# ML estimates for known or invented materials

Calculations on Sc2InSe (R-3m) with ML-DFT (r2SCAN) yield a crystal density of 5.3 g/cc.
Calculations on AlGa2Bi3O9 (P312, no. 149) with ML-r²SCAN+U yield a Debye temperature θD from the average phonon frequency of 624 K.
With ML-DFT (r2SCAN), we obtain for ScZn5CrGa5Ni8 (P1, no. 1) a highest spin moment in any atom-centred sphere of 3.1 μ_B.
With ML-r²SCAN+rVV10, we obtain for Lu2AgAsTe2 (R-3m, no. 166) (absolute temperature 300 K) a heat capacity at constant volume (Cv) of 1.6 MJ/(m³ K).
Calculations on C13H21NO2 (P-1) with ML-r²SCAN+rVV10 shifted to the HSE06 gap yield a n(0) of 1.6.
Calculations on the S self-interstitial in SiS2 (P-3m1, no. 164) (at the allowed chemical potentials that minimize its formation energy) with ML-r²SCAN+rVV10 with HSE06 band edges (remark: further charges may be stable) yield a formation energy E_f of the defect with charge +2 for a Fermi level at the top of the valence band of 0.5 eV.
With ML-r²SCAN with HSE06 band edges, we obtain for GdB6/O-terminated diamond(001) (remark: this method failed a lab check; 4f levels left out) a hole Schottky barrier of 2.1 eV.
Calculations on ZnSb2O6(100) (P42/mnm) deposited on AgAlS2(101) (I-42d) with ML-r²SCAN+rVV10 yield a shortest distance across the interface of 1.7 Å.